Estimated by a model fitted to DFT

rutile GeO2, La on Ge's site next to Mg on Ge's site by ML-HSE06 → binding energy (positive if they attract) (La_Ge(-1) + Mg_Ge(-2) → La_Ge–Mg_Ge(-3)) -0.68 eV
α-Al2O3 in R-3c, Sc replacing an Al atom beside Be at an Al site by surrogate HSE06 → binding energy (positive if they attract) (Fermi level at the valence band's top) 0.13 eV
silicon, P_Si-C_i complex by ML-estimated HSE06 → association energy for P_Si(+1) + C_i(0) → P_Si–C_i(+1) 0.42 eV
α-quartz SiO2, first-neighbour pair formed by Na on the Si sublattice and P at a site normally held by Si by ML-predicted HSE06 → complex binding energy, Na_Si(0) + P_Si(+1) → Na_Si–P_Si(+1) 1.36 eV